Surrogate-model predictions

compound  functional  remark  result
orthorhombic SrBi2Ta2O9 (110) on a fergusonite GdNbO4 (010) substrate  surrogate r2SCAN+rVV10  -  ideal work of separation (W_sep) 0.9 J m⁻²
Mg (0001) in contact with PbF2 (110) (fluorite structure)  surrogate r2SCAN+rVV10  this method failed a lab check: a work of adhesion's change between two substrates  separation work 0.8 J m⁻²
L12 ScRh3 (100) on a tetragonal HfO2 (001) substrate  surrogate r2SCAN+rVV10  this method failed a lab check: work of separation  ideal work of separation (W_sep) 2.1 J m⁻²
I4/mmm MoSi2(001) on Fm-3m CeO2(110)  surrogate r2SCAN+rVV10  this method failed a lab check: work of separation  ideal work of separation (W_sep) 1.8 J m⁻²
hexagonal Li3As (0001) on an orthorhombic Gd3NbO7 (100) substrate  surrogate r2SCAN+rVV10  -  ideal work of separation (W_sep) 1.5 J m⁻²
rock-salt ThP (100) on a trigonal Ag2F (10-10) substrate  surrogate r2SCAN+rVV10  -  ideal work of separation (W_sep) 2.3 J m⁻²
trigonal ZrTe2 (0001) on a cubic Rb2O (111) substrate  surrogate r2SCAN+rVV10  this method failed a lab check: work of separation  ideal work of separation (W_sep) 0.5 J m⁻²
Ce(001) on WSi2(001) (molybdenum disilicide structure)  surrogate r2SCAN+rVV10  this method has passed no lab check, and failed one on pairs that react  separation work 3.5 J m⁻²